Surrogate-model predictions

crystal & symmetry & case & functional & binding energy (positive if they attract) (P_Zr(+1) + v_Hf(-4) → P_Zr–v_Hf(-3)) [eV] \\
\hline
HfZrO4 & Pc & single Hf vacancy next to P at a site normally held by Zr, an ordered alloy & surrogate HSE06 & 1.68 \\